Neural-network predictions for materials that may not exist:

At the ML-r2SCAN with HSE06's shift level, amorphous Si81P10Li9 oxide (remark: a learned potential made the glass; this method failed a lab check) shows a predicted Tauc gap energy E_T of 7.66 eV.
According to ML-r²SCAN, Ti5Mg4C3 (R-3m) has an electrical resistivity at 300 K of 17.0 μΩ·cm.